Surrogate-model predictions

Al on Hf's site next to Ca on Hf's site in HfZrO4 (space group Pc) (an ordered alloy) was studied in ML-predicted DFT-HSE06, where its binding energy of the complex for (Al_Hf–Ca_Hf)^{-1} formed from Al_Hf^{-1} + Ca_Hf^{0} (isolated defects minus complex) equals 1.22 eV.
The La–vacancy complex (La_Ga–V_As) in zinc blende gallium monoarsenide was studied in estimated DFT-HSE06, where its binding energy of the complex for (La_Ga–V_As)^{+1} formed from La_Ga^{0} + V_As^{+1} (isolated defects minus complex) equals 1.07 eV.
Within ML-estimated DFT-HSE06, the Li–Ti complex (Li_Ga–Ti_Zn) in indium gallium zinc oxide (space group #10) (an ordered alloy) is found to have a binding energy of the complex for neutral defects (isolated defects minus complex) of 5.71 eV.
The F–S complex (F_O–S_O) in ferroelectric orthorhombic hafnium(IV) oxide was studied in ML-estimated DFT-HSE06, where its binding energy of the complex for neutral defects (isolated defects minus complex) equals 0.3 eV.
The As–Cl complex (As_N–Cl_i) in wurtzite aluminium nitride was studied in ML-DFT-HSE06 (remark: shallow levels aren't counted), where its trap level Et − Ev (−1/+1) equals 3.32 eV.
Within estimated DFT-HSE06, the Na–Zr complex (Na_Cu–Zr_Cu) in cuprite red copper oxide (remark: shallow levels aren't counted) is found to have a trap depth Ec − Et (−1/0) of 0.04 eV.
Within ML-predicted DFT-HSE06, the Zr–F complex (Zr_Zn–F_i) in zinc blende ZnS (space group #216) is found to have a binding energy of the complex for (Zr_Zn–F_i)^{-1} formed from Zr_Zn^{0} + F_i^{-1} (isolated defects minus complex) of 0.47 eV.
Within ML-DFT-HSE06, the Al–Sn complex (Al_Ge–Sn_Ge) in zinc blende Si0.5Ge0.5 (space group #216) (an ordered alloy) is found to have a binding energy of the complex for neutral defects (isolated defects minus complex) of 0 eV.
The Se–Zn complex (Se_N–Zn_Ga) in wurtzite gallium mononitride was studied in surrogate DFT-HSE06 (remark: shallow levels aren't counted), where its trap level Et − Ev (0/+1) equals 0.02 eV.
Within ML-estimated DFT-HSE06, the Mo–O complex (Mo_Ga–O_i) in monoclinic gallium sesquioxide is found to have a binding energy of the complex for (Mo_Ga–O_i)^{+2} formed from Mo_Ga^{+2} + O_i^{0} (isolated defects minus complex) of 0.27 eV.
Within surrogate DFT-HSE06, the Nb–Cl complex (Nb_Zr–Cl_i) in m-zirconium(IV) oxide (remark: shallow levels aren't counted) is found to have a trap level Et − Ev (0/+1) of 3.25 eV.
F on O's site next to P on Al's site in theta-Al2O3 (space group C2/m) was studied in ML-DFT-HSE06, where its binding energy of the complex for Fermi level at the conduction band minimum (isolated defects minus complex) equals 2.21 eV.
Within surrogate DFT-HSE06, the Sn–vacancy complex (Sn_Mg–V_Mg) in rock salt magnesium monoxide (remark: shallow levels aren't counted) is found to have a trap level Et − Ev (+1/+2) of 0.05 eV.
Within ML-predicted DFT-HSE06, Ga on Si's site next to interstitial Li in 3C-SiC (space group F-43m) is found to have a binding energy of the complex for Fermi level at the conduction band minimum (isolated defects minus complex) of 0.69 eV.
Within ML-DFT-HSE06, the N–Cr complex (N_O–Cr_i) in cubic diindium trioxide (remark: shallow levels aren't counted) is found to have a trap level Et − Ev (+1/+2) of 1.78 eV.
The Fe–P complex (Fe_B–P_B) in hexagonal boron nitride was studied in estimated DFT-HSE06 (remark: shallow levels aren't counted), where its trap level Et − Ev (+1/+2) equals 1.4 eV.